Values estimated by a neural network for known or invented materials (not simulated directly)

Calculations on tetragonal BaSc7Ti3Te21 (P-4) with ML-GGA-PBEsol yield a ρ(300 K) of 75 μΩ·cm.
Calculations on Ba2MgSn (Fm-3m) with ML-r²SCAN yield a ρ(300 K) of 87 μΩ·cm.
Calculations on Ti16AlGa3C12 (R-3m) with ML-r²SCAN yield a ρ(300 K) of 30.2 μΩ·cm.
With ML-r²SCAN, we obtain for YLa2 (Fd-3m) a ρ(300 K) of 79 μΩ·cm.
With ML-GGA-PBEsol, we obtain for Sc2GeBi3Sb3Pd (Cmmm) a ρ(300 K) of 32.5 μΩ·cm.
Calculations on triclinic LaSc2Ta4Fe12 (P1) with ML-r²SCAN yield a ρ(300 K) of 81 μΩ·cm.
Calculations on cubic TiRu3C (Pm-3m) with ML-r²SCAN yield a ρ(300 K) of 17.1 μΩ·cm.
Calculations on trigonal Co5Al4P2 (P-3m1) with ML-PBEsol + SOC yield a ρ(300 K) of 17.0 μΩ·cm.
Calculations on cubic CaAl2 (Fd-3m) with ML-GGA-PBEsol yield a ρ(300 K) of 10.5 μΩ·cm.
Calculations on monoclinic NbSe (niobium monoselenide) (P21/m) with ML-PBEsol + SOC yield a ρ(300 K) of 80 μΩ·cm.
With ML-r²SCAN, we obtain for tetragonal Sc10AsN8 (I422) a ρ(300 K) of 27.1 μΩ·cm.
Calculations on orthorhombic Sc12Cu8Se3S (Pmm2) with ML-PBEsol + SOC yield a ρ(300 K) of 94 μΩ·cm.
Calculations on trigonal AlZn15As4Pd3 (P-3m1) with ML-r²SCAN yield a ρ(300 K) of 42.2 μΩ·cm.
With ML-r²SCAN, we obtain for BaPtAuBi2 (P21/m) a ρ(300 K) of 38.9 μΩ·cm.
With ML-r²SCAN, we obtain for CoErHg2 (Fm-3m) a ρ(300 K) of 34.0 μΩ·cm.
With ML-r²SCAN, we obtain for orthorhombic ScGa2 (Cmcm) a ρ(300 K) of 23.3 μΩ·cm.
With ML-r²SCAN, we obtain for cubic LiAgZn2 (Fm-3m) a ρ(300 K) of 6.1 μΩ·cm.
Calculations on hexagonal TiNbB4 (P6/mmm) with ML-GGA-PBEsol yield a ρ(300 K) of 6.1 μΩ·cm.
With ML-r²SCAN, we obtain for trigonal Hf12Ti2InAs4C11 (P3m1) a ρ(300 K) of 30.1 μΩ·cm.
Calculations on Sc4Ti3PbSe9 (P3m1) with ML-r²SCAN yield a ρ(300 K) of 132 μΩ·cm.
With ML-PBEsol + SOC, we obtain for cubic Sr6Y3Al8Cu21 (Fm-3m) a ρ(300 K) of 54 μΩ·cm.
With ML-r²SCAN, we obtain for cubic Ta12GaCu2Ag (Im-3) a ρ(300 K) of 94 μΩ·cm.
Calculations on orthorhombic La5IrGa2 (Pbam) with ML-r²SCAN yield a ρ(300 K) of 260 μΩ·cm.
With ML-r²SCAN, we obtain for tetragonal Mn2Ni9Sn (P4/mmm) a ρ(300 K) of 9.0 μΩ·cm.
With ML-r²SCAN, we obtain for tetragonal Pd2CrSe4 (P4122) a ρ(300 K) of 99 μΩ·cm.
Calculations on hexagonal Cu2PdSe3 (P63/mmc) with ML-r²SCAN yield a ρ(300 K) of 66 μΩ·cm.
Calculations on Al6In3GeO9 (Cmc21) with ML-r²SCAN yield a ρ(300 K) of 35.9 μΩ·cm.
Calculations on tetragonal Bi3Pd5Au3Se (I4/mmm) with ML-GGA-PBEsol yield a ρ(300 K) of 30.4 μΩ·cm.
Calculations on monoclinic Ga4BRu7F10 (P2/c) with ML-r²SCAN yield a ρ(300 K) of 90 μΩ·cm.
Calculations on rhombohedral Sc2CN (R-3m) with ML-GGA-PBEsol yield a ρ(300 K) of 16.5 μΩ·cm.
Calculations on tetragonal Li7Ti6Zn14Ge12 (P42/mcm) with ML-GGA-PBEsol yield a ρ(300 K) of 45.6 μΩ·cm.
Calculations on hexagonal Zr3Cu4Ge2 (P-62m) with ML-PBEsol + SOC yield a ρ(300 K) of 82 μΩ·cm.